A machine-learned model estimated all of the following values to approximate the stated functional; they are not calculations or measurements. Some random noise has been added.

The estimated r2SCAN functional places the interface segregation energy (lowest-energy interface site minus semiconductor bulk site) for an interstitial Fe atom at the boundary between Si(001) and a film of PdGa5 (remark: an idealized interface) at -2.0 eV.
Checked the estimated r2SCAN+rVV10 relaxed adhesion energy (work per area to split the interface, minimized over which surface keeps the impurity) for an interface holding S at 0.25 monolayer coverage between Pt(001) and WO3(010) (monoclinic tungsten trioxide structure) (remark: this method failed a lab check: a work of adhesion's change between two substrates) and got 0.4 J/m2.
This section concerns a single Nb interstitial directly beside one Na atom in an interstitial position in Ge (Fd-3m) (remark: all defects neutral), whose defect-defect binding energy in estimated HSE06 is about 0.7 eV.
For a pair of adjacent defects in HfZrO4 (Pc) comprising a single N interstitial and interstitial Sc, the neutral-pair binding energy (positive when the pair is more stable than its separate neutral parts) expected from estimated HSE06 is 3.9 eV.
